Formula & Symmetry & System & Method & Remark & Valence band maximum below the vacuum level [eV] \\
\hline
Ge2O7Sc2(310) slab & #227 & - & ML-r2SCAN+rVV10 & - & 6.6 \\
Sr2Pb5Cu2S8 & Cccm & (011) surface & ML-r2SCAN meta-GGA & - & 4.5 \\
InTe(211) slab & #139 & - & ML-r2SCAN meta-GGA & - & 4.8 \\
Al6Ca4O13(001) slab & #38 & - & ML-r2SCAN+rVV10 & - & 5.4 \\
F2NdO2Pr(110) slab & #62 & - & ML-r2SCAN+rVV10 & 4f levels left out & 5.5 \\
K2CeYTe4 & Cmmm & (021) surface & ML-r2SCAN meta-GGA & - & 3.5 \\
BiNaO4Ti(010) slab & #14 & - & ML-r2SCAN+U & - & 5.9 \\
F4Na2Zn(110) slab & #65 & - & ML-r2SCAN meta-GGA & - & 6.8 \\
Nb4O15Sr5(0001) slab & #164 & - & ML-r2SCAN meta-GGA & - & 5.5 \\
O3S(10-10) slab & #176 & - & ML-r2SCAN+U & - & 9.8 \\
BiBr4Cu(100) slab & #88 & - & ML-r2SCAN+rVV10 & - & 5.8 \\
AlHfTaN4 & P4122 & (100) surface & ML-r2SCAN meta-GGA & - & 5.1 \\
O4ZnZr(20-1) slab & #12 & - & ML-r2SCAN+rVV10 & - & 6.2 \\
Cu2PbSe4Si(10-10) slab & #152 & - & ML-r2SCAN meta-GGA & - & 5.0 \\
BaLiP(110) slab & #216 & - & ML-r2SCAN+rVV10 & - & 3.1 \\
AgAlGeO4(010) slab & #2 & - & ML-r2SCAN meta-GGA & - & 6.3 \\
MgO4Sc2(100) slab & #62 & - & ML-r2SCAN meta-GGA & - & 5.7 \\
BaIn8Sn3Se16 & Pc & (102) surface & ML-r2SCAN+rVV10 & - & 5.4 \\
AcCa2N4Nb(110) slab & #31 & - & ML-r2SCAN meta-GGA & - & 2.6 \\
SrGa2TeS3 & Fddd & (211) surface & ML-r2SCAN meta-GGA & - & 5.6 \\
CaBiO2(NO3) & C2/c & (110) surface & ML-r2SCAN+rVV10 & - & 6.3 \\
F2KO2P(100) slab & #62 & - & ML-r2SCAN meta-GGA & - & 6.7 \\
AcFI2(100) slab & #11 & - & ML-r2SCAN+rVV10 & - & 6.9 \\
Mg5SnTe6(0001) slab & #164 & - & ML-r2SCAN+rVV10 & - & 4.3 \\